At the ML-r²SCAN+rVV10 with HSE06 band edges level, Ba(110) on NaF(110) (rock salt structure) shows an electron injection barrier of 1.17 eV. According to ML-r²SCAN+rVV10 with HSE06 band edges, the AlPO4 (10−12)/Sb (0001) interface has an electron injection barrier of 2.64 eV. According to ML-r²SCAN+rVV10 with HSE06 band edges, the MgAl2O4 (001)/CuPd (110) interface has an electron injection barrier of 3.58 eV. According to ML-r²SCAN+rVV10 with HSE06 band edges, the BeAl2O4 (101)/Ni (111) interface has an electron injection barrier of 4.72 eV. According to ML-r²SCAN+rVV10 with HSE06 band edges, the KCl (110)/Tl (0001) interface has an electron injection barrier of 2.48 eV. According to ML-r²SCAN+rVV10 with HSE06 band edges, the SnO (001)/Pt (001) interface has an electron injection barrier of 0.04 eV. At the ML-r²SCAN+rVV10 with HSE06 band edges level, the PbF2 (111)/Co (0001) interface shows an electron injection barrier of 2.32 eV. At the ML-r²SCAN+rVV10 with HSE06 band edges level, the CeO2 (111)/Ta (110) interface shows an electron injection barrier of 0.65 eV. According to ML-r²SCAN+rVV10 with HSE06 band edges, the Li2CO3 (001)/Au (111) interface has an electron injection barrier of 4.66 eV. At the ML-r²SCAN+rVV10 with HSE06 band edges level, the LiGaO2 (010)/Al (111) interface shows an electron injection barrier of 0.85 eV. According to ML-r²SCAN+rVV10 with HSE06 band edges, the Ta2O5 (100)/Zn (0001) interface has an electron injection barrier of 0.41 eV. According to ML-r²SCAN+rVV10 with HSE06 band edges, the MgGa2O4 (001)/Hf (0001) interface has an electron injection barrier of 0.65 eV.